Estimates only: a machine-learned model predicted what each named method would give, and no value below is a calculation or measurement. Some random noise has been added.

What does surrogate HSE06 give for the binding energy of the added interstitial of diamond cubic silicon containing a single sodium interstitial attached to the dopant-decorated vacancy In4V (remark: all defects neutral)? 1.3 eV.
Based on surrogate HSE06, the binding energy (positive if they attract) (between neutral defects) for Au on Si's site next to interstitial Cr in zinc-blende SiGe (F-43m, an ordered alloy) is estimated at 1.5 eV.
Turning to a defect pair of Re incorporated on the Ge sublattice and a Nb interstitial in zinc-blende Si0.5Ge0.5 (ordered alloy phase), the surrogate HSE06 binding energy (positive if they attract) (between neutral defects) amounts to about 1.8 eV.
The predicted trapping energy (energy released when the neutral cluster binds one more neutral interstitial) for diamond cubic Si containing an interstitial gold atom attached to the vacancy-dopant cluster S2V, using surrogate HSE06, is 4.06 eV.
The table lists the surrogate HSE06 binding energy (positive if they attract) (between neutral defects) for interstitial Cu next to interstitial Ti ($\mathrm{Cu_{i}}$–$\mathrm{Ti_{i}}$) in Si as 0.82 eV.
The entry for Au on Ge's site next to interstitial H in zinc-blende SiGe (F-43m, an ordered alloy) records the surrogate HSE06 binding energy Eb (positive means attraction) for neutral pair from neutral constituents as 1.7 eV.
System: a vacancy of Ge next to Mn on Si's site in zinc-blende SiGe (F-43m, an ordered alloy); functional: surrogate HSE06; binding energy (positive if they attract) (between neutral defects): 1.77 eV.
Note on the Bi-C pair (Bi_Ge–C_i) in α-Ge: E_b (energy cost of separating the pair) for neutral pair from neutral constituents with surrogate HSE06 is 0.67 eV.
With surrogate HSE06, the binding energy (positive if they attract) (between neutral defects) for a complex of a Cr interstitial and a Zn interstitial (Crᵢ–Znᵢ) in diamond-cubic germanium (Fd3̄m) is 1.2 eV.
The E_bind (positive if bound) for neutral defects obtained with surrogate HSE06 for Be on Si's site next to interstitial Zr in diamond cubic Si (Fd-3m) is 2.39 eV.
For the In_Si–Zn_i pair in Si (silicon), the binding energy of the complex (neutral pair from neutral constituents, energy cost of separating the pair) at the surrogate HSE06 level of theory is 1.5 eV.
We consider a F interstitial defect complexed with a Ni interstitial defect in zinc blende SiGe (No. 216, atomically ordered alloy), for which the surrogate HSE06 binding energy (positive if they attract) (between neutral defects) is 1.12 eV.
Here the pair binding energy (positive means attraction) for neutral defects for the complex formed by substitutional Se and interstitial Cl (Se_Ge–Cl_i) in α-germanium is given by surrogate HSE06 as 1.50 eV.
Turning to the Mo_i-Ge_Si associate in Si, the surrogate HSE06 binding energy (neutral defects, positive = bound) amounts to -0.01 eV.
